CsSnBrF₂ (Cm)
functional: ML-r2SCAN and r2SCAN+rVV10
high-frequency relative permittivity: 3.1